Machine-learning estimates, not calculations

Formula, Functional, Remark, Result
Fm-3m YSe(100) deposited on P-3m1 Ta2C(0001), surrogate r²SCAN+rVV10, -, work of interfacial separation 2.1 J m-2
Fm-3m Co(110) on P-3m1 Li2CeP2(0001), surrogate r²SCAN+rVV10, this method failed a lab check: work of separation, work of interfacial separation 2.2 J m-2
F-43m InP(110) deposited on P21/m HfSe3(10-1), surrogate r²SCAN+rVV10, -, work of interfacial separation 0.5 J m-2
P-62m TaN(11-20) deposited on Fm-3m NaF(100), surrogate r²SCAN+rVV10, this method failed a lab check: work of separation, work of interfacial separation 0.3 J m-2
I4/mcm Ta5Si3(110) deposited on Fm-3m Pd(111), surrogate r²SCAN+rVV10, -, work of interfacial separation 4.9 J m-2
Fm-3m Th(111) deposited on Fm-3m BaF2(110), surrogate r²SCAN+rVV10, this method failed a lab check: work of separation, work of interfacial separation 0.7 J m-2
Fddd TiSi2(010) deposited on P6/mmm ZrB2(0001), surrogate r²SCAN+rVV10, -, work of interfacial separation 4 J m-2
Al3Sc(111)–rock salt-structured MgO(001) interface, surrogate r²SCAN+rVV10, this method failed a lab check: a work of adhesion's change between two substrates, work of separation (WoS) 0.7 J m-2
Pm-3m ScPt(110) deposited on Fm-3m SrF2(110), surrogate r²SCAN+rVV10, this method failed a lab check: work of separation, work of interfacial separation 0.8 J m-2
I4/mcm Nb5Ge3(110) deposited on R-3m CuRhO2(10-14), surrogate r²SCAN+rVV10, this method failed a lab check: work of separation, work of interfacial separation 4.3 J m-2
P6/mmm TiB2(0001) deposited on R-3m MgB9N(0001), surrogate r²SCAN+rVV10, this method failed a lab check: work of separation, work of interfacial separation 4.4 J m-2
P42/mnm IrO2(100) deposited on P21/c NdPO4(010), surrogate r²SCAN+rVV10, this method failed a lab check: work of separation, work of interfacial separation 1.1 J m-2
P-6m2 WC(10-10) deposited on P63/mmc WB2(10-12), surrogate r²SCAN+rVV10, -, work of interfacial separation 4.2 J m-2
I41/amd Sn(110) deposited on Imm2 SrSi6N8(110), surrogate r²SCAN+rVV10, this method failed a lab check: work of separation, work of interfacial separation 1.6 J m-2
Ccce AuSn4(010) deposited on Fm-3m LiI(100), surrogate r²SCAN+rVV10, this method failed a lab check: work of separation, work of interfacial separation 0.3 J m-2
Fm-3m NbN(100) deposited on R-3m MoB2(01-12), surrogate r²SCAN+rVV10, -, work of interfacial separation 3 J m-2